ML-r2SCAN predicts that Cu7InSn2P2 (space group I4/mmm, no. 139) has a speed of sound (transverse waves) of 2.3 km s⁻¹. ML-r2SCAN gives Y6PdGa2 (space group P-62m, no. 189) a speed of sound (transverse waves) of 2.3 km s⁻¹. ML-r2SCAN gives HfFe3CuSe3S4 (space group Imma) a speed of sound (transverse waves) of 2.4 km s⁻¹. ML-r2SCAN gives V4MoPt5 (space group P4/mmm) a speed of sound (transverse waves) of 3.1 km s⁻¹. ML-r2SCAN gives RhAgAs (space group F-43m) a speed of sound (transverse waves) of 1.4 km s⁻¹. ML-r2SCAN predicts that BaPd2Cu3 (space group P6/mmm) has a speed of sound (transverse waves) of 2.1 km s⁻¹. ML-r2SCAN predicts that V4C2SbP (space group P-6m2, no. 187) has a speed of sound (transverse waves) of 3.9 km s⁻¹. ML-r2SCAN gives zirconium monosulfide (ZrS) (space group Pnma, no. 62) a speed of sound (transverse waves) of 3.6 km s⁻¹.